Values estimated by a neural network for possibly hypothetical materials

Q: What does ML-r2SCAN+rVV10 give for 1L-MoSSe (S side down) supported on As(0001)?
A: The unrelaxed work of separation W$_{sep}$ is 0.28 J m-2.

Q: What does ML-r2SCAN+rVV10 give for 1L-ZrS$_3$ supported on TiTe$_2$?
A: The unrelaxed work of separation W$_{sep}$ is 0.28 J m-2.

Task: estimate the ML-r2SCAN+rVV10 result for 1L-GaSe supported on NiAl(110).
Answer: unrelaxed work of separation W$_{sep}$ 0.32 J m-2

Q: What does ML-r2SCAN+rVV10 give for 1L-GaTe supported on Ti(0001)?
A: The unrelaxed work of separation W$_{sep}$ is 1.76 J m-2.

Task: estimate the ML-r2SCAN+rVV10 result for 1L-PbI$_2$ supported on Pt$_3$Sn(111).
Answer: unrelaxed work of separation W$_{sep}$ 0.34 J m-2

Task: estimate the ML-r2SCAN+rVV10 result for 1L-ZrSe$_2$ supported on Cd(10-10).
Answer: unrelaxed work of separation W$_{sep}$ 0.50 J m-2

Q: What does ML-r2SCAN+rVV10 give for 1L-BiOBr supported on TaSe$_2$?
A: The unrelaxed work of separation W$_{sep}$ is 0.23 J m-2.

Task: estimate the ML-r2SCAN+rVV10 result for 1L-ZrSe$_3$ supported on HfSiS.
Answer: unrelaxed work of separation W$_{sep}$ 0.34 J m-2

Task: estimate the ML-r2SCAN+rVV10 result for 1L-MoS$_2$ supported on TaN(110).
Answer: unrelaxed work of separation W$_{sep}$ 1.71 J m-2

Q: What does ML-r2SCAN+rVV10 give for 1L-WSSe (Se side down) supported on Rh(111)?
A: The unrelaxed work of separation W$_{sep}$ is 1.23 J m-2.

Task: estimate the ML-r2SCAN+rVV10 result for 1L-InSe supported on Ag(100).
Answer: unrelaxed work of separation W$_{sep}$ 0.60 J m-2

Task: estimate the ML-r2SCAN+rVV10 result for monolayer α-In2Se3 (tetrahedral In down) on Ag(111).
Answer: unrelaxed work of separation W$_{sep}$ 0.55 J m-2

Task: estimate the ML-r2SCAN+rVV10 result for 1L-h-BN supported on Y(0001).
Answer: unrelaxed work of separation W$_{sep}$ 1.12 J m-2

Task: estimate the ML-r2SCAN+rVV10 result for 1L-GaTe supported on Rh(100).
Answer: unrelaxed work of separation W$_{sep}$ 1.64 J m-2

Q: What does ML-r2SCAN+rVV10 give for 1L-BiOBr supported on As(01-12)?
A: The unrelaxed work of separation W$_{sep}$ is 0.27 J m-2.

Q: What does ML-r2SCAN+rVV10 give for 1L-GaSe supported on VTe$_2$?
A: The unrelaxed work of separation W$_{sep}$ is 0.25 J m-2.

Q: What does ML-r2SCAN+rVV10 give for 1L-InSe supported on Pt(100)?
A: The unrelaxed work of separation W$_{sep}$ is 1.39 J m-2.

Task: estimate the ML-r2SCAN+rVV10 result for 1L-WSSe (Se side down) supported on Ta(110).
Answer: unrelaxed work of separation W$_{sep}$ 1.40 J m-2

Task: estimate the ML-r2SCAN+rVV10 result for monolayer SnSe2 on ZrSiSe.
Answer: unrelaxed work of separation W$_{sep}$ 0.25 J m-2

Task: estimate the ML-r2SCAN+rVV10 result for 1L-BiOBr supported on Zr(0001).
Answer: unrelaxed work of separation W$_{sep}$ 1.59 J m-2

Task: estimate the ML-r2SCAN+rVV10 result for 1L-ZrS$_2$ supported on Ta(110).
Answer: unrelaxed work of separation W$_{sep}$ 3.12 J m-2

Task: estimate the ML-r2SCAN+rVV10 result for 1L-HfS$_2$ supported on Ni(100).
Answer: unrelaxed work of separation W$_{sep}$ 1.76 J m-2

Task: estimate the ML-r2SCAN+rVV10 result for monolayer HfSe2 on Ir(111).
Answer: unrelaxed work of separation W$_{sep}$ 1.15 J m-2

Q: What does ML-r2SCAN+rVV10 give for 1L-SnS$_2$ supported on Zn(0001)?
A: The unrelaxed work of separation W$_{sep}$ is 0.52 J m-2.